Task: estimate the ML-r2SCAN+rVV10 result for K3NaPu2S6 in C2/m.
Answer: CB1–CB2 separation within the CBM spin channel 0.02 eV

Q: What does ML-r2SCAN+U give for ZnSc2CrO6 in Pmc2_1?
A: The CB1–CB2 separation within the CBM spin channel is 0.02 eV.

Task: estimate the ML-DFT (r2SCAN) result for Rb4LiSiOsO7 in P3.
Answer: CB1–CB2 separation within the CBM spin channel 0.05 eV

Q: What does ML-r2SCAN+U give for FeCrSbO6 in P4_2nm?
A: The CB1–CB2 separation within the CBM spin channel is 0.00 eV.

Q: What does ML-r2SCAN+U give for Mn8O10Br3 in P1?
A: The CB1–CB2 separation within the CBM spin channel is 0.09 eV.

Q: What does ML-r2SCAN+rVV10 give for Se11H12CuMoN2O9P2 in P-1?
A: The CB1–CB2 separation within the CBM spin channel is 0.33 eV.

Q: What does ML-r2SCAN+U give for BaYErCr3O11 in C2?
A: The CB1–CB2 separation within the CBM spin channel is 0.02 eV.

Task: estimate the ML-r2SCAN+U result for KAg2FeSb2O8 in P-3.
Answer: CB1–CB2 separation within the CBM spin channel 0.97 eV

Task: estimate the ML-r2SCAN+U+rVV10 result for CsRbCo2Cl8 in P-1.
Answer: CB1–CB2 separation within the CBM spin channel 0.02 eV

Task: estimate the ML-r2SCAN+rVV10 result for BaLi2PuBr8 in P-1.
Answer: CB1–CB2 separation within the CBM spin channel 0.09 eV

Q: What does ML-r2SCAN+U give for AgMnF6 in I4/mmm?
A: The CB1–CB2 separation within the CBM spin channel is 2.54 eV.

Q: What does ML-DFT (r2SCAN) give for Rb4Ba4Mn4S3O9 in P21/m?
A: The CB1–CB2 separation within the CBM spin channel is 0.01 eV.